Surrogate-model predictions

With ML-r²SCAN, we obtain for migration of the La_Si–V_Si pair in SiC (carborundum) (space group P63mc) (4H, q=-2) a migration barrier of 3.8 eV.